Surrogate-model predictions

With ML-HSE06, we obtain for the N_O-Niᵢ complex in monoclinic zirconium dioxide (P2₁/c) a binding energy (positive if they attract) (N_O(+4) + Ni_i(+2) → N_O–Ni_i(+6)) of -1.04 eV.

Calculations on the In_Al-Ta_Al complex in theta-aluminum oxide with ML-predicted HSE06 yield a binding energy (positive if they attract) (In_Al(0) + Ta_Al(0) → In_Al–Ta_Al(0)) of 0.25 eV.

With ML-estimated HSE06, we obtain for the Sn_Hf-Y_Hf complex in o-hafnia (Pca2₁) a binding energy (positive if they attract) (Sn_Hf(0) + Y_Hf(+1) → Sn_Hf–Y_Hf(+1)) of 0.2 eV.

Calculations on the Zn_Ga-Fᵢ complex in gallium(III) arsenide (GaAs) with ML-predicted HSE06 yield a binding energy (positive if they attract) (Zn_Ga(-1) + F_i(+1) → Zn_Ga–F_i(0)) of 0.43 eV.

With surrogate HSE06, we obtain for the As_Ga-As_N complex in gallium(III) nitride (GaN) a binding energy (positive if they attract) (As_Ga(+2) + As_N(0) → As_Ga–As_N(+2)) of 0.46 eV.

Calculations on the Bi_Si-Cl_C complex in 4H-silicon carbide with ML-predicted HSE06 yield a binding energy (positive if they attract) (Bi_Si(+1) + Cl_C(0) → Bi_Si–Cl_C(+1)) of 1.76 eV.

With surrogate HSE06, we obtain for Pd on a lattice site paired with an interstitial vanadium atom in silicon (Si) a binding energy (positive if they attract) (Pd_Si(-1) + vanadium_i(0) → Pd_Si–vanadium_i(-1)) of 1.51 eV.

Calculations on the C_O-Feᵢ complex in ordered Hf₀.₅Zr₀.₅O₂ (Pc) (ordered alloy) with ML-estimated HSE06 yield a binding energy (positive if they attract) (C_O(-1) + Fe_i(+1) → C_O–Fe_i(0)) of 1.73 eV.

With ML-HSE06, we obtain for the Hf_Si-V_N complex in beta-silicon nitride (P6₃/m) a binding energy (positive if they attract) (Fermi level at the valence band's top) of 1.05 eV.

With ML-predicted HSE06, we obtain for Ge on C's site next to a vacancy of C in C (Fd-3m) a binding energy (positive if they attract) (Ge_C(0) + v_C(-1) → Ge_C–v_C(-1)) of 6.71 eV.

With surrogate HSE06, we obtain for the Sr_Si-Y_Hf complex in hafnium orthosilicate (HfSiO₄) (I4₁/amd) a binding energy (positive if they attract) (Sr_Si(-1) + Y_Hf(-1) → Sr_Si–Y_Hf(-2)) of -0.14 eV.

Calculations on the Ta_Ga-V_Ga complex in monoclinic gallium(III) oxide with surrogate HSE06 yield a binding energy (positive if they attract) (Ta_Ga(+2) + v_Ga(0) → Ta_Ga–v_Ga(+2)) of 0.72 eV.